- Cs3InAs2 in Ibam, #72: ML-hybrid DFT (HSE06) predicted band-gap energy 1.1 eV